Estimates, from a fitted model

Columns: ML-estimated atomic volume [Å³]; ML-estimated highest phonon frequency [cm⁻¹]; ML-estimated Debye temperature Θ_D [K]; ML-estimated enthalpy of formation [eV/atom]
KTlN3 19.51, 1435, 200, 0.12
Ca₂Ce₅P₇ 24.9, 301, 310, -1.58
FeMn₁.₀₅Mg₀.₁₅Co₀.₇O₄ 10.61, 670, 500, -1.82
Sr4Si4SnB4O20 11.87, 1261, 540, -3.08
Rh0.7Y0.3F3 13.00, 614, 310, -2.54
RbFe₃F₁₀ 14.20, 648, 350, -2.66
CaSb₂F₁₂ 14.76, 702, 250, -2.74
Ba₂TmSbO₆ 14.69, 764, 460, -3.07
Y0.9Nd0.1 33.0, 153, 220, -0.08
BaB₂(SN)₂ 18.85, 1863, 270, -1.25
Al₃AsPb₂O₈ 14.57, 977, 330, -2.38
NaYbNiTeS6 21.9, 430, 230, -0.85
BRb₃Se₃ 34.3, 820, 130, -1.07
Cs2Si3Mo3SeO18 14.97, 1150, 350, -2.25
HoRh₄P₁₂ 15.51, 481, 500, -0.71
CdCe₂CoO₅ 13.50, 614, 330, -2.71
EuScAgS₃ 21.0, 314, 270, -1.79
K₄Ge₀.₉Si₀.₁P₄S₁₂ (C2/c, no. 15) 26.0, 634, 200, -0.82
Mg₃Al₈FeC₆ 12.22, 701, 670, -0.22
CuBI3C6F5 (P21) 19.48, 1925, 160, -0.75
HfNbAuN 14.60, 522, 300, -1.01
H₅C₇BrO₂ 11.34, 3283, 260, -0.17
LiInVO₄(OH) 11.35, 1664, 420, -2.06
GdFe₄Ge₂Au 15.18, 286, 290, -0.30